Surrogate-model predictions

- Fddd Ag2SO4(001) on Cmcm InI(010): surrogate r2SCAN+rVV10 W_sep 0.48 J m⁻²
- hexagonal tungsten carbide (112̄0)/trigonal discandium carbide (0001) interface: surrogate r2SCAN+rVV10 W_sep 3.66 J m⁻²
- hexagonal Y₅Si₃(0001)/hexagonal zirconium diboride (0001) interface: surrogate r2SCAN+rVV10 W_sep 3.66 J m⁻²
- cubic HfW₂(111)/hexagonal lutetium(0001) interface: surrogate r2SCAN+rVV10 W_sep 4.17 J m⁻²
- monoclinic tantalum diantimonide (201̄)/trigonal tellurium(101̄0) interface: surrogate r2SCAN+rVV10 (remark: this method failed a lab check: work of separation) W_sep 0.52 J m⁻²
- tetragonal titanium aluminide (001)/cubic iridium triphosphide (100) interface: surrogate r2SCAN+rVV10 (remark: this method failed a lab check: work of separation) W_sep 4.91 J m⁻²
- tetragonal TiGa₃(112)/tungsten(110) [Im3̄m] interface: surrogate r2SCAN+rVV10 W_sep 4.11 J m⁻²
- hexagonal palladium silicide (112̄1)/rhombohedral ZnPtF₆(011̄2) interface: surrogate r2SCAN+rVV10 (remark: this method failed a lab check: work of separation) W_sep 1.06 J m⁻²
- cubic cobalt aluminide (110)/cubic VFeSb(100) interface: surrogate r2SCAN+rVV10 (remark: this method failed a lab check: work of separation) W_sep 2.72 J m⁻²
- cubic TmAu(111)/orthorhombic ScAlN₂(100) [wurtzite (11-20)] interface: surrogate r2SCAN+rVV10 (remark: this method failed a lab check: work of separation) W_sep 1.97 J m⁻²
- cubic ytterbium(110)/cubic ScPtSb(110) interface: surrogate r2SCAN+rVV10 (remark: this method failed a lab check: work of separation) W_sep 2.06 J m⁻²
- P-6m2 WN(0001) on P21 HfZrO4(10-2) [ferroelectric hafnia (210)]: surrogate r2SCAN+rVV10 (remark: this method failed a lab check: work of separation) W_sep 2.02 J m⁻²
- cubic niobium carbide (100)/rhombohedral antimony(011̄5) interface: surrogate r2SCAN+rVV10 W_sep 0.67 J m⁻²
- P4/mmm Ba2Nb5O9(001) on F-43m ZnTe(110): surrogate r2SCAN+rVV10 (remark: this method failed a lab check: work of separation) W_sep 0.68 J m⁻²
- hexagonal LiPd(101̄0)/rhombohedral PdCoO₂(011̄2) interface: surrogate r2SCAN+rVV10 W_sep 2.4 J m⁻²
- cubic ScNi₂(100)/hexagonal Pt₂Ge(101̄0) interface: surrogate r2SCAN+rVV10 W_sep 4.6 J m⁻²
- rutile-type silica(100)–calcium(111) interface: surrogate r2SCAN+rVV10 (remark: this method failed a lab check: a work of adhesion's change between two substrates) W_sep 1.02 J m⁻²
- cubic TaIr₃(111)/cubic silicon(110) interface: surrogate r2SCAN+rVV10 (remark: this method failed a lab check: work of separation) W_sep 4.09 J m⁻²
- P63/mmc NiAs(10-10) on R-3m KPrO2(10-14): surrogate r2SCAN+rVV10 (remark: this method failed a lab check: work of separation) W_sep 0.67 J m⁻²
- hexagonal tantalum diboride (101̄2)/trigonal tantalum hemicarbide (101̄0) interface: surrogate r2SCAN+rVV10 W_sep 5.56 J m⁻²
- hexagonal YGa₂(101̄1)/tetragonal AlInP₂(100) [zincblende (110)] interface: surrogate r2SCAN+rVV10 (remark: this method failed a lab check: work of separation) W_sep 1.54 J m⁻²
- hexagonal Pm(0001)/trigonal Mg₃Nb₆O₁₁(101̄0) interface: surrogate r2SCAN+rVV10 (remark: this method failed a lab check: work of separation) W_sep 2.58 J m⁻²
- orthorhombic Ru₅Si₃(010)/cubic yttrium dodecaboride (100) interface: surrogate r2SCAN+rVV10 W_sep 4.53 J m⁻²
- F-43m AlSb(100) on P-4m2 AlInAs2(100) [zincblende (110)]: surrogate r2SCAN+rVV10 W_sep 1.34 J m⁻²